Neural-network predictions (not calculations)

[ML-HSE06 hybrid DFT] La3Ta2N5S2(301) slab in #139, from the bulk band edges: ionisation energy = 5.0 eV
[ML-r2SCAN meta-GGA] LiPd(IO3)4(102) slab in #81, from the bulk band edges: ionisation energy = 7.0 eV
[ML-r2SCAN meta-GGA] Sr4SnS6(11-20) slab in #167: ionisation energy = 4.5 eV
[ML-r2SCAN meta-GGA] HfTi3Ir2 in #107: plasma frequency ω_p = 3.3 eV
[an ML model of the study of a defect (r2SCAN+rVV10, against HSE06's band edges, with one trapped carrier's self-interaction removed)] GaAl3Te6 in #2, Be substitutional on Al (Be_Al) (remark: further charges may be stable): defect formation energy E_f (E_F at midgap, most favorable chemical potentials) = 0.3 eV
[ML-r2SCAN+rVV10] Ra2SnPbSe4 in #1: shear modulus μ = 12 GPa
[an ML model of a dielectric-dependent hybrid + spin-orbit coupling] interface of β-(AlxGa1−x)2O3 (x = 0.375) with β-Al1.25In0.5Ga0.25O3, pseudomorphic on β-Al1.5Ga0.5O3(010) (remark: this method failed a lab check): barrier height for electrons going from the first layer to the second layer = -0.6 eV
[ML-HSE06 hybrid DFT] CsHgFeTe3 in #14: estimated band-gap energy = 1.4 eV
[ML-r2SCAN meta-GGA] amorphous Mn70Ba30 oxide (remark: a learned potential made the glass): ε(0) = 13
[ML-r2SCAN+rVV10 and PBEsol+U] Ca2MnAs2 in Ibam: ion-clamped dielectric constant = 10
[ML-r2SCAN with hybrid band edges] a-In0.5Si0.5O1.07N0.46 on 1L MoS2 (remark: a learned potential made the glass; this method failed a lab check): barrier height for electrons going from the semiconductor to the insulator = 0.3 eV
[ML-r2SCAN+rVV10] C16H14Ag2GeAs6 in #15: estimated band-gap energy = 1.7 eV
[ML-r2SCAN0] PrCdSbO in #129: heat of formation = -1.9 eV/atom
[an ML model of a learned potential] SiLaMgON glass (22.6 at.% Si, 11.3 at.% La, 3.8 at.% Mg, 54.8 at.% O and 7.5 at.% N): mass per unit volume = 3.9 g/cc
[ML-r2SCAN+rVV10] K3Pa4O12 in #229: estimated band-gap energy = 0.0 eV
[ML-r2SCAN with HSE06's shift] amorphous Si61Ba15B14La10 oxide (remark: a learned potential made the glass; this method failed a lab check): estimated band gap energy by the Tauc method = 6.5 eV